Estimates for ideal, clean interfaces

Compound & Functional & Remark & W$_{sep}$ [J/m2] \\
\hline
orthorhombic Ba$_{3}$P$_{4}$(110) covered by cubic TiC(100) & surrogate r²SCAN+rVV10 & this method failed a lab check: work of separation & 0.97 \\
face-centered cubic Ag(110) covered by cubic Ir(100) & surrogate r²SCAN+rVV10 & - & 3.03 \\
tetragonal La$_{2}$O$_{2}$Te(101) covered by hexagonal PtSn(10$\bar{1}$0) & surrogate r²SCAN+rVV10 & this method failed a lab check: work of separation & 0.8 \\
I4/mcm Co2B(110) on P6/mmm YSi2(10-11) & surrogate r²SCAN+rVV10 & - & 3.96 \\
rhombohedral Ni$_{3}$S$_{2}$(10$\bar{1}$1) covered by ZrSi2-type HfGe$_{2}$(010) & surrogate r²SCAN+rVV10 & - & 2.2 \\
tetragonal ZnF$_{2}$(101) covered by tetragonal BaMoO$_{4}$(101) & surrogate r²SCAN+rVV10 & - & 0.71 \\
bcc Li(100) covered by tetragonal Zr$_{3}$Ge(100) & surrogate r²SCAN+rVV10 & - & 1.82 \\
hexagonal Ru(0001) covered by α-Pt$_{2}$Si(100) & surrogate r²SCAN+rVV10 & - & 4.06 \\
trirutile MgSb$_{2}$O$_{6}$(001) covered by fluorite ThO$_{2}$(111) & surrogate r²SCAN+rVV10 & - & 1.57 \\
orthorhombic ZnSb(010) covered by MAX-phase Ti$_{2}$GaN(0001) & surrogate r²SCAN+rVV10 & this method failed a lab check: work of separation & 2.87 \\
P63/mmc MnAs(10-11) on Im-3m Mo(110) & surrogate r²SCAN+rVV10 & - & 3.25 \\
D03 LaMg$_{3}$(111) covered by tetragonal CoGa$_{3}$(111) & surrogate r²SCAN+rVV10 & - & 2.66 \\
rhombohedral SrCN$_{2}$(11$\bar{2}$0) covered by antifluorite Na$_{2}$O(111) & surrogate r²SCAN+rVV10 & - & 0.49 \\
TiO$_{2}$(101) (I4$_{1}$/amd) covered by orthorhombic Cu$_{2}$SnTe$_{3}$(010) & surrogate r²SCAN+rVV10 & this method failed a lab check: work of separation & 0.27 \\
orthorhombic GeS(100) covered by tetragonal FeF$_{2}$(001) & surrogate r²SCAN+rVV10 & - & 0.48 \\
tetragonal Ga$_{2}$AsP(001) [zincblende (100)] covered by tetragonal ZrS(001) & surrogate r²SCAN+rVV10 & this method failed a lab check: work of separation & 0.38 \\
film of Cu$_{3}$Au(111) on LiYF$_{4}$(112) & surrogate r²SCAN+rVV10 & this method failed a lab check: a work of adhesion's change between two substrates & 0.42 \\
orthorhombic FeAl$_{3}$Si$_{2}$(001) covered by pyrite-type PdAs$_{2}$(100) & surrogate r²SCAN+rVV10 & - & 2.41 \\
film of Ag(111) on C-terminated Ti$_{3}$AlC(001) & surrogate r²SCAN+rVV10 & this method has passed no lab check, and failed one on pairs that react & 2.06 \\
P63/mmc Ta2GaC(0001) on P6/mmm ZrB2(0001) & surrogate r²SCAN+rVV10 & - & 7.81 \\
tetragonal RbAlF$_{4}$(100) covered by zinc-blende BeTe(110) & surrogate r²SCAN+rVV10 & - & 0.5 \\
hexagonal CrSb(10$\bar{1}$0) covered by L12 VIr$_{3}$(100) & surrogate r²SCAN+rVV10 & - & 3.77 \\
hexagonal Nb$_{3}$S$_{4}$(11$\bar{2}$0) covered by cubic V$_{3}$Sb(100) & surrogate r²SCAN+rVV10 & - & 2.06 \\
hexagonal C(0001) covered by hexagonal PtSb(10$\bar{1}$1) & surrogate r²SCAN+rVV10 & - & 0.44 \\